These calculated values have been blurred a little, so none is exact.

For the metastable (2+/+) double donor level below the conduction band of C on O's site next to Ca on Ga's site in β-Ga2O3 (C2/m) (remark: the host may rearrange around C_O–Ca_Ga(+1)), approximate HSE yields 1.9 eV.
[approximate r²SCAN+rVV10 with HSE06 band edges] The band offset VBM(BiITe) − VBM(Mo0.5W0.5Se2) for Mo0.5W0.5Se2 on BiITe (remark: this method failed a lab check: barrier for holes) is about -0.2 eV.
With exchange and correlation described by approximate HSE, the (6+/0) transition level above the valence band for the vacancy–C complex (V(O)–C(O)) in monoclinic ZrO2 (remark: C_O–v_O(+6) may not be converged) is 2.7 eV.
Density functional theory with approximate r²SCAN puts the partitioning energy (bulk Si0.5Ge0.5 minus bulk Ge) for Se in place of Ge or Si at the interface of Si0.5Ge0.5 on Ge(001) (1.55×10¹⁴ per cm²) (remark: the alloy is an ordered stand-in) at -0.22 eV.
For the ZnTe0.125Se0.875/Mg0.75Hg0.25S heterojunction, (001) orientation, at the in-plane lattice constant of InP, the band offset VBM(ZnSe0.875Te0.125) − VBM(Hg0.25Mg0.75S) expected from approximate HSE06 + SOC is about 1.17 eV.
Here the (0/2-) transition level above the valence band for Al on Si's site next to interstitial Li in α-quartz SiO2 (P3221) (remark: some electrons of Al_Si–Li_i(-2) may be the host's own) is given by approximate r²SCAN as 6.8 eV.
We report the approximate r²SCAN binding energy Eb (positive = bound) for N(O)^0 + Sr(Hf)^2- ⇌ (N(O)-Sr(Hf))^2- for the Sr–N complex (Sr(Hf)–N(O)) in HfO2 (Pca21, orthorhombic) as about -0.3 eV.
The approximate HSE06 + SOC value of the band offset CBM(GaAs) − CBM(In0.1875Ga0.8125As0.75P0.25) for the In0.1875Ga0.8125As0.75P0.25/GaAs heterojunction, (001) orientation, at the in-plane lattice constant of GaAs is about -0.12 eV.
The table lists the approximate HSE energy of segregation to the interface from within Al0.25Ga0.75As for N in place of As at the interface of Al0.25Ga0.75As on GaAs(001) (1.56×10¹⁴ per cm²) as about 0.02 eV.
The approximate r²SCAN functional places the upper bound on the 3D migration barrier for diffusion of interstitial H in WSe2 (P63/mmc, hexagonal, bulk 2H, singly positive) at 1.22 eV.
Density functional theory with approximate HSE puts the metastable (2-/3-) triple acceptor level above the valence band for Ca on Ga's site next to a vacancy of Ga in wurtzite GaN (P63mc) (remark: Ca_Ga–v_Ga can rearrange into a lower defect) at about 2.11 eV.
For the H–N complex (H(i)–N(O)) in rhombohedral LaAlO3, the binding energy Eb (positive = bound) for neutral pair from neutral constituents at the approximate HSE level of theory is about 5.03 eV.
The approximate dielectric-dependent hybrid + SOC prediction for the band offset VBM(β-Al0.5In0.25Ga1.25O3) − VBM(β-Al0.25In0.25Ga1.5O3) of the β-Al0.5In0.25Ga1.25O3/β-Al0.25In0.25Ga1.5O3 heterojunction, (001) orientation, at the in-plane lattice constant of β-Ga2O3 (remark: this method failed a lab check: barrier for holes) is about 0.0 eV.
For As substituting for Si in atomic layer 2 of the interface between amorphous Ti0.50Si0.50 and Si (site 2, coordinated by 1 Ti and 4 Si, sample 7), the electron Schottky barrier shift ΔφBn at the approximate HSE06 + SOC level of theory is about -0.1 eV.
The approximate r²SCAN prediction for the unrelaxed W_sep of a-SiO2 with an IrY metal gate (remark: a learned potential made the glass) is about 1.76 J/m2.
Checked the approximate r²SCAN+rVV10 interface separation energy for Dy2O3 (110) [Ia-3] grown on CsGeI3 (11-20) [R3m] and got 0.62 J/m2.
